Estimates from a network trained on simulations for possibly hypothetical materials (not calculations).

Ga2B3 (001) surface (P-1) | ML-r²SCAN | surface energy 0.45 J/m²